Estimated by a model fitted to DFT

A nearest-neighbor pair of a Ga atom occupying a C site and Bi on the C site in 4H-SiC was studied in ML-predicted HSE06 (remark: shallow levels aren't counted), where its ε(0/-2) − E_V equals 2.94 eV.
Iron in place of one aluminum atom paired with nitrogen substituting for oxygen in θ-Al2O3 was studied in estimated HSE06 (remark: shallow levels aren't counted), where its E(0/-1) − E_VBM equals 2.88 eV.
The W_Hf-Mn_i complex in HfZrO4 (Pc) (an ordered alloy) was studied in surrogate HSE06 (remark: shallow levels aren't counted), where its +4/+3 level relative to the VBM equals 2.2 eV.
Within ML-predicted HSE06, a K_Zn substitution next to a vacant O site in wurtzite ZnO (P63mc) (remark: shallow levels aren't counted) is found to have a thermodynamic charge transition level (+1/-1) from the valence band of 2.28 eV.
Within estimated HSE06, Al on Si's site next to Sc on Si's site in sinoite (Si2N2O) (remark: shallow levels aren't counted) is found to have a position of the 0/-1 level above the VBM of 0.93 eV.
Within ML-predicted HSE06, the 1NN complex of a single N interstitial with an interstitial C atom in low quartz (SiO2) (remark: shallow levels aren't counted) is found to have a transition level for +2/+1 relative to the VBM of 0.25 eV.
Within ML-estimated HSE06, the Cu-on-Ga substitution immediately neighbouring Ca occupying one Ga site in ZB GaAs (remark: shallow levels aren't counted) is found to have a transition level above valence band (-2/-3) of 0.9 eV.
The nearest-neighbour pair of an interstitial Mn atom and C at an interstitial site in m-ZrO2 was studied in ML-predicted HSE06 (remark: shallow levels aren't counted), where its location of ε(+6/+5) above the valence band edge equals 1.7 eV.
Interstitial manganese beside an extra, interstitial lithium atom in alpha-quartz GeO2 (P3121) was studied in surrogate HSE06 (remark: shallow levels aren't counted), where its thermodynamic charge transition level (+1/0) from the valence band equals 4.04 eV.
The Be_Hf-Cu_i pair in polar orthorhombic HfO2 was studied in ML-predicted HSE06 (remark: shallow levels aren't counted), where its transition level above valence band (+1/0) equals 1.24 eV.
P on In's site next to Y on In's site in cubic InP (F-43m) was studied in ML-estimated HSE06 (remark: shallow levels aren't counted), where its ε(+1/0) above the valence band maximum equals 1.01 eV.
Within surrogate HSE06, a nearest-neighbor pair of a Mn interstitial and an In atom occupying an Al site in w-AlN (remark: shallow levels aren't counted) is found to have a +2/+1 ionization level above the VBM of 2.03 eV.
Within ML-estimated HSE06, a nearest-neighbor pair of interstitial Cr and Si replacing a La atom in hexagonal La2O3 (remark: shallow levels aren't counted) is found to have a +2/+1 charge-state transition energy above the VBM of 3.45 eV.
Within ML-estimated HSE06, interstitial H next to Hf at a site normally held by Sr in tetragonal SrTiO3 (I4/mcm) (remark: shallow levels aren't counted) is found to have a ε(+3/+1) − E_V of 3.26 eV.
B on the La site paired with a N_i interstitial in rhombohedral LaAlO3 (R-3c) was studied in ML-HSE06 (remark: shallow levels aren't counted), where its ε(-2/-3) − E_V equals 4.58 eV.
Within ML-predicted HSE06, F at a Te site next to a Ni_i interstitial in zinc-blende CdTe (remark: shallow levels aren't counted) is found to have a +1/-1 ionization level above the VBM of 1.39 eV.
The Ga_In-Fe_i complex in bixbyite In2O3 was studied in ML-predicted HSE06 (remark: shallow levels aren't counted), where its +3/+2 thermodynamic level (from VBM) equals 0.91 eV.
Within ML-predicted HSE06, the Mo_Ga-V_Ga pair in β-Ga2O3 (remark: shallow levels aren't counted) is found to have a ε(0/-1) above the valence band maximum of 2.72 eV.
Within estimated HSE06, a vacancy on the B sublattice in the first coordination shell of the Zn-on-B substitution in cubic BN (remark: shallow levels aren't counted) is found to have a ε(-3/-4) referenced to the valence band edge of 4.51 eV.
A Si atom occupying a S site next to a Sr_Mo substitution in molybdenite (MoS2) (P63/mmc) was studied in ML-estimated HSE06 (remark: shallow levels aren't counted), where its ε(+1/0) above the valence band maximum equals 0.34 eV.